- Hg0.3125Mg0.6875Se0.1875Te0.8125/Cd0.125Mg0.875S0.4375Te0.5625 on Zn0.625Cd0.375Te(001): ML-HSE06 + spin-orbit coupling (remark: this method failed a lab check) conduction band offset Ec(Cd₀.₁₂₅Mg₀.₈₇₅S₀.₄₃₇₅Te₀.₅₆₂₅) − Ec(Hg₀.₃₁₂₅Mg₀.₆₈₇₅Se₀.₁₈₇₅Te₀.₈₁₂₅) 0.63 eV
- Cd₀.₅₆₂₅Hg₀.₄₃₇₅S/InP heterojunction grown on InAs(001): ML-HSE06 + spin-orbit coupling (remark: this method failed a lab check) conduction band offset Ec(InP) − Ec(Hg₀.₄₃₇₅Cd₀.₅₆₂₅S) 0.49 eV
- In0.125Ga0.875As0.125Sb0.875/AlAs on GaAs0.125Sb0.875(001): ML-HSE06 + spin-orbit coupling (remark: this method failed a lab check) conduction band offset Ec(AlAs) − Ec(In₀.₁₂₅Ga₀.₈₇₅As₀.₁₂₅Sb₀.₈₇₅) 0.02 eV
- In₀.₉₃₇₅Ga₀.₀₆₂₅As₀.₇₅P₀.₂₅/In₀.₃₁₂₅Al₀.₃₇₅Ga₀.₃₁₂₅As heterojunction grown on InP(001): ML-HSE06 + spin-orbit coupling (remark: this method failed a lab check) conduction band offset Ec(In₀.₃₁₂₅Al₀.₃₇₅Ga₀.₃₁₂₅As) − Ec(In₀.₉₃₇₅Ga₀.₀₆₂₅As₀.₇₅P₀.₂₅) 0.47 eV
- InP₀.₆₈₇₅As₀.₃₁₂₅/In₀.₈₁₂₅Al₀.₁₈₇₅As₀.₃₇₅P₀.₆₂₅ heterojunction grown on In₀.₇₅Al₀.₂₅As(001): ML-HSE06 + spin-orbit coupling (remark: this method failed a lab check) conduction band offset Ec(In₀.₈₁₂₅Al₀.₁₈₇₅As₀.₃₇₅P₀.₆₂₅) − Ec(InAs₀.₃₁₂₅P₀.₆₈₇₅) 0.21 eV
- GaAs0.1875Sb0.8125/Zn0.125Cd0.1875Mg0.6875Se on InP(001): ML-HSE06 + spin-orbit coupling (remark: this method failed a lab check) conduction band offset Ec(Zn₀.₁₂₅Cd₀.₁₈₇₅Mg₀.₆₈₇₅Se) − Ec(GaAs₀.₁₈₇₅Sb₀.₈₁₂₅) -0.01 eV
- Hg0.0625Mg0.9375Se/MgS on Zn0.25Mg0.75S(001): ML-HSE06 + spin-orbit coupling (remark: this method failed a lab check) conduction band offset Ec(MgS) − Ec(Hg₀.₀₆₂₅Mg₀.₉₃₇₅Se) 0.49 eV
- AlSb₀.₆₂₅As₀.₃₇₅/AlSb heterojunction grown on In₀.₆₂₅Al₀.₃₇₅As(001): ML-HSE06 + spin-orbit coupling (remark: this method failed a lab check) conduction band offset Ec(AlSb) − Ec(AlAs₀.₃₇₅Sb₀.₆₂₅) 0.01 eV